Machine-learning estimates, not calculations

At the ML-estimated HSE06 level, the complex formed by substitutional Sn on the Hf site and a native O interstitial in o-hafnium oxide (Pca2<sub>1</sub>, orthorhombic) shows a binding energy (positive if they attract) (between neutral defects) of 0.11 eV.